Approximate values from a learned model for real and hypothetical materials.

ML-hybrid DFT (HSE06) gives Ag1 I5 Li4 in Pna2_1 an estimated E_g of 4.53 eV.

ML-hybrid DFT (HSE06) gives C28H32ZnO9 in C2 an estimated E_g of 4.54 eV.

ML-hybrid DFT (HSE06) gives S14 Ta1 V7 in P-3 an estimated E_g of 0.19 eV.

ML-hybrid DFT (HSE06) predicts that Mn1 S8 Tl3 Y3 in R-3m has an estimated E_g of 0.47 eV.

ML-hybrid DFT (HSE06) predicts that Ga1 Ir1 O6 Sr2 in Fm-3m has an estimated E_g of 0.73 eV.

ML-hybrid DFT (HSE06) gives C2 Y3 Zr1 in P6_3/mmc an estimated E_g of 0.00 eV.

ML-HSE06+D3 predicts that Fr2 Li1 P1 in P6_3/mmc has an estimated E_g of 0.76 eV.

ML-hybrid DFT (HSE06) gives Cr1 O48 Si23 in C2 an estimated E_g of 3.86 eV.

ML-hybrid DFT (HSE06) gives Cu2CoGeS4 in Pmmn an estimated E_g of 1.70 eV.

ML-hybrid DFT (HSE06) gives Cu6 Rb4 Sc4 Sr1 Te12 in P-1 an estimated E_g of 1.28 eV.

ML-DD-r2SCANH with spin-orbit coupling gives KMgB3O6 in C2221 an estimated E_g of 9.33 eV.

ML-HSE06+D3 predicts that Ca4 Mg1 Sr5 Te10 in R-3m has an estimated E_g of 2.32 eV.

ML-hybrid DFT (HSE06) predicts that C32H24Br4N8O10Zn in P-1 has an estimated E_g of 3.32 eV.

ML-hybrid DFT (HSE06) gives Co2 O8 Pb3 Sc2 in Fmmm an estimated E_g of 2.10 eV.

ML-hybrid DFT (HSE06) gives Cl9 Fe2 Mn1 Tl3 in R3 an estimated E_g of 3.19 eV.

ML-hybrid DFT (HSE06) gives Ge1 Pd1 S1 in Pca2_1 an estimated E_g of 0.56 eV.

ML-G0W0 with spin-orbit coupling gives Ca4 Ge1 Hf1 O8 in P2_1/m an estimated E_g of 5.94 eV.

ML-HSE06+D3 gives Ge4 Mn12 N9 Y9 in P4/m an estimated E_g of 0.00 eV.

ML-hybrid DFT (HSE06) gives Ce1 F2 O6 P2 in P-3m1 an estimated E_g of 2.97 eV.

ML-hybrid DFT (HSE06) gives In1 Li3 Te3 in Cmc2_1 an estimated E_g of 2.39 eV.

ML-hybrid DFT (HSE06) predicts that Ge1 Ti1 U1 in P4/nmm has an estimated E_g of 0.00 eV.

ML-G0W0 with spin-orbit coupling gives O4 S1 Si1 in Pmc2_1 an estimated E_g of 8.48 eV.

ML-hybrid DFT (HSE06) gives Ca1 O4 P1 Rb1 in P-1 an estimated E_g of 6.54 eV.

ML-hybrid DFT (HSE06) gives ordered BiSBr0.5Cl0.5 in Immm an estimated E_g of 1.96 eV.

ML-hybrid DFT (HSE06) gives NaMoPS in P-1 an estimated E_g of 0.87 eV.

ML-DD-r2SCANH with spin-orbit coupling gives Ba5 Mn2 O12 Ta2 in Fddd an estimated E_g of 3.94 eV.

ML-hybrid DFT (HSE06) gives ordered In0.6Ga0.4As in C2 an estimated E_g of 0.76 eV.

ML-hybrid DFT (HSE06) gives Ba1 Rb2 S1 Se5 Ta1 in P2_1/m an estimated E_g of 1.43 eV.

ML-HSE06+D3 predicts that Ca4 Mg1 Te5 in C2/c has an estimated E_g of 2.38 eV.

ML-hybrid DFT (HSE06) gives ordered SrSe0.8S0.2 in P1 an estimated E_g of 3.19 eV.

ML-hybrid DFT (HSE06) gives H34 S28 in P-1 an estimated E_g of 3.13 eV.

ML-hybrid DFT (HSE06) gives B2 Hg2 Mg1 S6 in R-3m an estimated E_g of 2.26 eV.